Approximate values from a learned model for real and hypothetical materials (not calculations).

When Bi6I12PbPt in I-4 is calculated with ML-r2SCAN+rVV10, the effective mass of electrons is 0.67 m_0. We ran ML-r2SCAN on MgO6PdY2 in R-3 and found that its effective mass of electrons is 3.0 m_0.